crystal  symmetry  theory  shear modulus of elasticity [GPa]
Ba₂Zn₁₅In₄Sn₃Rh₂₂  P1  ML-DFT-r2SCAN  56
Ir2PdGe  Pmc21  ML-DFT-r2SCAN  76
CrMn₂Zn₉  P4/mmm  ML-DFT-r2SCAN  49
ZnSc₂O₄  Imma  ML-r2SCAN+U  71
Ti₄GaN  P4/mcc  ML-DFT-r2SCAN  92
Pb₃GeS₄  Pm3̄m  ML-r2SCAN+rVV10  34.5
elpasolite Cs₂NaUCl₆  -  ML-r2SCAN+U  10.6
Gd3AlMnS7  P63  ML-DFT-r2SCAN  36.3
TiTc₂  Cmmm  ML-DFT-r2SCAN  116
K₄MgO₃  R3̄m  ML-DFT-r2SCAN  14.7
Rb₂Ir₂SiGe₃  Cmcm  ML-DFT-r2SCAN  22.8
Zr₃MgIn₃  Pnnm  ML-r2SCAN+rVV10  53
Ba₆Bi₅Mo₆Au₃  C2/m  ML-DFT-r2SCAN  18.6
La2ZnRhO6  R-3  ML-DFT-r2SCAN  52
InGa₂B₃Se₃  P4₁22  ML-DFT-r2SCAN  28.6
Hf9Sc2Ti3Nb10Fe24  P-6m2  ML-DFT-r2SCAN  78